Estimates for ideal, clean interfaces

According to ML-r2SCAN+rVV10, a TaB₂ (0001) [P6/mmm]/NbSe₂ (0001) [P6₃/mmc] stack has a work of separation W_sep of 2.5 J m-2. At the ML-r2SCAN+rVV10 level, a Nb₅B₆ (010) [Cmmm]/MgB₄ (101) [Pnma] stack (remark: this method failed a lab check: work of separation) shows a work of separation W_sep of 3.27 J m-2. At the ML-r2SCAN+rVV10 level, a Rb₂HgO₂ (001) [I4/mmm]/BaZrN₂ (001) [P4/nmm] stack shows a work of separation W_sep of 1.13 J m-2. According to ML-r2SCAN+rVV10, a HoRh (100) [Pm-3m]/V₃B₄ (001) [Immm] stack has a work of separation W_sep of 4.71 J m-2. At the ML-r2SCAN+rVV10 level, a CrB (010) [Cmcm]/TiGa₃ (112) [I4/mmm] stack shows a work of separation W_sep of 4.04 J m-2. At the ML-r2SCAN+rVV10 level, Fm-3m Pt(110) on Pnma Ni2Ge(100) shows a work of separation W_sep of 4.24 J m-2. According to ML-r2SCAN+rVV10, a CoAl (111) [Pm-3m]/PdGe (011) [Pnma] stack has a work of separation W_sep of 3.64 J m-2. At the ML-r2SCAN+rVV10 level, a WN (0001) [P-6m2]/NiTe₂ (0001) [P-3m1] stack shows a work of separation W_sep of 2.27 J m-2. At the ML-r2SCAN+rVV10 level, a Cu (111) [Fm-3m]/TaO₂ (110) [P4₂/mnm] stack shows a work of separation W_sep of 1.5 J m-2. At the ML-r2SCAN+rVV10 level, an IrGe (001) [Pnma]/Ti₅Al₂C₃ (0001) [R-3m] stack shows a work of separation W_sep of 4.3 J m-2. According to ML-r2SCAN+rVV10, a ZrB₂ (10-11) [P6/mmm]/ScB₂ (10-11) [P6/mmm] stack has a work of separation W_sep of 5.94 J m-2. According to ML-r2SCAN+rVV10, a V₃B₄ (110) [Immm]/MnPt (001) [P4/mmm] stack has a work of separation W_sep of 4.14 J m-2. According to ML-r2SCAN+rVV10, a WSe₂ (0001) [P6₃/mmc]/CuAlO₂ (10-10) [P6₃/mmc] stack has a work of separation W_sep of 0.33 J m-2. According to ML-r2SCAN+rVV10, R3m MoS2(0001) on F-43m AlP(100) has a work of separation W_sep of 0.34 J m-2. At the ML-r2SCAN+rVV10 level, a TiGe₂ (010) [Fddd]/MgAl₂C₂ (0001) [P-3m1] stack (remark: this method failed a lab check: work of separation) shows a work of separation W_sep of 1.23 J m-2. At the ML-r2SCAN+rVV10 level, an AgBr (110) [Fm-3m]/ZnS (10-10) [P6₃mc] [4H polytype] stack shows a work of separation W_sep of 0.64 J m-2.